Estimates for ideal, clean interfaces

tetragonal Ta3B2(110) on top of hcp Os(10-10) by estimated r2SCAN+rVV10 -> work per unit area to separate the interface into two free surfaces 5.91 J m⁻²
C49 ZrSi2(010) on top of rhombohedral Ni3S2(10-11) by estimated r2SCAN+rVV10 -> work per unit area to separate the interface into two free surfaces 2.78 J m⁻²
orthorhombic ScSi(001) on top of HfO2(010) (Pbca) by estimated r2SCAN+rVV10 (remark: this method failed a lab check: work of separation) -> work per unit area to separate the interface into two free surfaces 1.83 J m⁻²
orthorhombic V6Si5(010) on top of tetragonal SrWO4(112) by estimated r2SCAN+rVV10 (remark: this method failed a lab check: work of separation) -> work per unit area to separate the interface into two free surfaces 1.34 J m⁻²